formula	symmetry	theory	remark	result
glassy Sb₅Se₁₅Si₁₁Te₆₉	-	ML-hybrid DFT (HSE06)	a learned potential made the glass	predicted gap without tail states 1.4 eV
Bi₂Al₄O₉(100) covered by LaS(100)	-	ML-r²SCAN+rVV10 with HSE06 band edges	this method failed a lab check	electron barrier 0.7 eV
ordered Y₂PtBr₀.₅Cl₀.₅	P4/mmm, #123	ML-DFT (r2SCAN)	-	shear modulus 23 GPa
Y₂HfGe₅Te	Pmmn, #59	ML-DFT (r2SCAN)	-	formation energy -0.8 eV per atom